Approximate values from a learned model (not calculations):

We ran ML-r²SCAN on Y3Sn4Cu (space group P4/mmm) and found that its σ_abs/V for a small spherical nanoparticle in water at λ = 700–1350 nm is 5.5 μm²/μm³.
When ScSiO2N (space group C2/m) is calculated with ML-r²SCAN, the phonon contribution to the Helmholtz free energy (T = 600 K) is 11 meV atom⁻¹.
We ran ML-r²SCAN on CaRh2SiP (space group I4mm) and found that its CIELAB lightness is 75.
When Na3CoPd2O6 (space group P-1) is calculated with ML-r2SCAN+U shifted to the HSE06 gap, the lowest photon energy with direct absorption coefficient α_dir ≥ 10 μm⁻¹ is 2.6 eV.
We ran ML-r2SCAN+rVV10 on Ag(001) on MgCO3(10−14) (calcite structure) (remark: this method failed a lab check) and found that its equilibrium contact angle is 131 degrees.
We ran ML-r²SCAN on TiRuAl (space group P63/mmc) and found that its Drude plasma energy (maximum over directions) is 4.6 eV.
When Cu49Ag7Sn8Au16 (space group P-3m1) is calculated with ML-r²SCAN, the atomisation energy per atom including spin-orbit effects is 3.6 eV/atom.
When Mg2AgIn8 (space group P4/mmm) is calculated with ML-r²SCAN, the visible light transmittance of a 10 nm film is 15 %.